Surrogate-model predictions:

According to ML-r²SCAN with HSE06 band edges, F at the O position (F_O) in SrY2Si3O10 (P-1) (in the growth environment that most promotes this defect) (remark: further charges may be stable) has a formation energy with Fermi level in mid gap of 0.26 eV.